Estimates for ideal, clean interfaces

* Fm$\bar{3}$m Au(110) on top of Pnma YAlO$_{3}$(100): ML-estimated r²SCAN+rVV10 (remark: this method failed a lab check: work of separation) work of interfacial separation 1.11 J/m^2
* R$\bar{3}$m TlBiTe$_{2}$(0001) on top of Pnnm RuSb$_{2}$(110): ML-estimated r²SCAN+rVV10 work of interfacial separation 0.49 J/m^2